# Predictions of a model fitted to DFT for possibly hypothetical materials (not simulated directly)

At the ML-HSE06 with spin–orbit coupling level, In0.625Ga0.375As/InAs0.625P0.375 on AlAs(110) (remark: this method failed a lab check) shows a hole barrier from the first layer into the second of 0.07 eV. According to ML-r2SCAN+U+rVV10, CoWO3(BO3) (space group P1, triclinic) has a bulk modulus of 86 GPa. According to ML-r2SCAN+rVV10, Sr(111) on B-ended ZrB2(0001) (aluminium diboride structure) (remark: this method failed a lab check) has a work of separation of 3.47 J/m². According to ML-DD-r2SCANH with spin-orbit coupling, C13H11NNiO6 (space group P-1) has an estimated band gap of 4.83 eV. At the ML-r²SCAN level, Mg2Au3Sn6 (space group Cmcm, orthorhombic) shows a plasma frequency of 4.31 eV. At the ML-r2SCAN+rVV10 level, Mg4Si5P6Se6 (space group P-1, triclinic) shows an estimated band gap of 1.69 eV. According to ML-HSE06, LiCuSn2Po2Se (space group R3m, rhombohedral) has a formation energy of -0.39 eV/atom. At the ML-RPBE level, the (010) Li4PdP2S8 surface (space group P-1, triclinic) shows an adsorption energy of CO by RPBE of -0.16 eV. According to ML-r2SCAN with HSE06's shift, amorphous Al0.54La0.46OxNy (N/(N+O) = 0.59) (remark: a learned potential made the glass; this method failed a lab check) has an estimated Tauc gap of 3.32 eV. At the ML-r2SCAN+rVV10 level, K(110) on Li2O(111) (antifluorite structure) (remark: this method failed a lab check) shows a work of separation of 0.19 J/m². At the ML-r2SCAN+rVV10 with HSE06 band edges level, a Mo(110) contact to monolayer WSe2 (remark: this method failed a lab check) shows an electron barrier of 0.74 eV. According to ML-r²SCAN, Y3Pd8Al (space group R3m, rhombohedral) has an estimated band gap of 0.00 eV. According to ML-r2SCAN+U, MgInGaO4 (space group Cmc21, orthorhombic) (remark: without LO-TO splitting) has a highest zone-center phonon frequency of 695 cm-1. At the ML-r²SCAN level, LaY2Rh (space group Pnma, orthorhombic) shows a shear modulus of 20.1 GPa. According to ML-r2SCAN+rVV10, R-3c LaAlO3(01-12) deposited on R-3m CdCN2(11-20) (remark: this method failed a lab check) has a work of separation of 1.49 J/m². At the ML-r²SCAN level, a dilute S dopant in α-Al shows a heat of solution from its element of 0.82 eV. According to ML-r2SCAN with HSE06 band edges, Si vacancy in SiGeO4 (space group Cmmm) (remark: further charges may be stable) has a transition level above valence band (+1/0) of 1.04 eV. At the ML-r2SCAN+rVV10 level, a TiAl(101) coating on Al-ended Ta2AlC(0001) (remark: this method failed a lab check) shows a work of separation of 3.37 J/m². According to ML-r²SCAN, Y2NbMoSi5 (space group Amm2, orthorhombic) has a bulk modulus of 135 GPa. At the ML-HSE06 level, SrLaNiRuO6 (space group Cm, monoclinic) shows an estimated band gap of 2.56 eV. At the ML-HSE06 with spin–orbit coupling level, a HgO/In0.0625Al0.375Ga0.5625N heterostructure, pseudomorphic on GaN(0001) (remark: this method failed a lab check) shows a hole barrier from the first layer into the second of 0.68 eV. According to ML-r²SCAN, BiNiTaO6 (space group P-31c, trigonal) has a hole mass of 4.1 m_e. According to ML-r2SCAN, quasi-harmonic to first order, AgBOS (space group P21, monoclinic) has a mean linear thermal expansion at 300 K by r2SCAN of 14.2 10⁻⁶/K. According to ML-r²SCAN, amorphous B66H23Ga11 (2.564 g/cc) (remark: a learned potential made the glass) has a static dielectric constant of 15.7.